CuHg2DySe4 (I-4), Fe on Dy's site | ML-DFT-HSE06 (remark: further charges may be stable; 4f levels left out) | transition level above valence band (+1/0) 0.0 eV
amorphous Hf0.7Nd0.3O1.59N0.18 on 4H-SiC | ML-r2SCAN with hybrid band edges (remark: a learned potential made the glass; this method failed a lab check; 4f levels left out) | electron barrier 0.5 eV
hexagonal CdSe(112̄0)/orthorhombic Sr₂PdO₃(001) interface | ML-r2SCAN+rVV10 with HSE06 band edges | valence offset (film less substrate) -0.1 eV
BaSnCuTe3 (Pnma), (001) surface | ML-RPBE | adsorption energy of OH by RPBE 0.3 eV
interface between CuTa and ZrO₂ | ML-DFT-r2SCAN (remark: a learned potential made the glass; this method failed a lab check) | effective work function 4.0 eV
SnAu₄Sb₃ (Pm3̄m) | ML-DFT-r2SCAN | shear modulus 21 GPa
K₂SiP₃O₉·4H₂O (P1̄), (001) slab | ML-r2SCAN+rVV10 | ionization potential 6.7 eV
orthorhombic NbB(010)/trigonal Mg₄Ta₂O₉(0001) | ML-r2SCAN+rVV10 with HSE06 band edges (remark: this method failed a lab check) | electron barrier 0.9 eV
Sc₄PS₃ (Pm3̄m), paired P-on-S and S-on-P antisites, charge: 0 | ML-r2SCAN+rVV10 | energy to exchange two nearby atoms 0.0 eV
LiSiB₆ (Cmce), (110) slab, from the bulk band edges | ML-DFT-r2SCAN | ionization potential 4.9 eV
amorphous La81Ti12Y7 oxide | ML-r2SCAN with HSE06's shift (remark: a learned potential made the glass; this method failed a lab check) | predicted Tauc gap 4.7 eV
In0.1875Al0.125Ga0.6875As/In0.0625Al0.9375As0.5625P0.4375 on GaAs(001) | ML-HSE06 + SOC (remark: this method failed a lab check) | hole barrier from the first layer into the second 0.7 eV
In₀.₁₈₇₅Ga₀.₈₁₂₅As₀.₅₆₂₅Sb₀.₄₃₇₅/AlAsSb (Sb fraction 0.3125), (001) orientation, at the in-plane lattice constant of InP | ML-HSE06 + SOC (remark: this method failed a lab check) | electron barrier from the first layer into the second 0.4 eV
KGaSi₄Ir₃ (P4/mmm) | ML-DFT-r2SCAN | plasma frequency 4.0 eV
KTa₀.₇₅Nb₀.₂₅O₃/K₀.₅Ag₀.₅Nb₀.₇₅Sb₀.₂₅O₃, (001) orientation, at the in-plane lattice constant of AgTaO₃ | an ML model of a dielectric-dependent hybrid + SOC (remark: this method failed a lab check) | hole barrier from the first layer into the second -0.3 eV
MoW₂Nb₃ (Imma), (011) slab | ML-DFT-r2SCAN | surface energy 3.2 J/m2